Estimates, from a fitted model

# ML-estimated linear coefficient of thermal expansion [×10⁻⁶ K⁻¹]; ML-estimated polycrystalline bulk modulus [GPa]
Er$_{5}$P$_{3}$ is 11.0 90
Hg$_{2}$N$_{0.658}$Si$_{0.0105}$C$_{0.2515}$ is 21.8 44
AgRuPdMg is 13.2 140
RbYbW$_{2}$O$_{8}$ is 10.2 100
Cl$_{6}$STi is 28.8 10
La$_{2}$Pt is 12.0 55
ScSi$_{9}$N$_{13}$ is 3.1 210
cubic Mn$_{3}$CoN$_{0.6956}$C$_{0.0444}$ (Pm$\bar{3}$m) is 13.5 150
MgZrF$_{6}$ is -1.1 54
I41/amd CeGeO4 is 5.2 170
CaLi$_{6}$P$_{2}$O$_{9}$ is 16.8 75
CaCrTeO6 is 8.7 110
Ag2FeS2 is 14.8 61
PtCo$_{1.23}$Fe$_{0.77}$O$_{4}$ is 8.5 190
monoclinic Ho$_{4}$Zr(SO)$_{4}$ (C2/m) is 9.8 110
Zr$_{2}$CN is 7.0 240
Rb$_{4}$Nd$_{2}$GeO$_{7}$ is 16.9 61
Ni0.31Zn0.69O is 11.8 170
P213 LiClO3 is 43.9 28
Ca$_{0.9}$Zn$_{0.1}$O is 13.5 120
Mg$_{1.2}$Sr$_{1.8}$Sb$_{2}$ is 15.0 35
Sc$_{0.06}$Y$_{0.94}$H$_{1.9}$ is 14.1 80
As$_{0.3}$Pb$_{0.7}$Te is 20.1 39
Bi$_{0.81}$Sb$_{0.19}$ is 12.7 35
orthorhombic TiGeO$_{4}$ (Pbcn) is 7.4 230
ScHS$_{2}$ is 12.8 34
BaFeO$_{2}$ is 12.0 90
RbLu(MoO$_{4}$)$_{2}$ is 16.3 39
HfGe$_{4}$B$_{18}$C is 4.4 150
SiH$_{4}$ is 32.7 3.5
S$_{2}$MoO$_{8}$ is 24.1 18
BaGa2SiSe6 is 11.2 40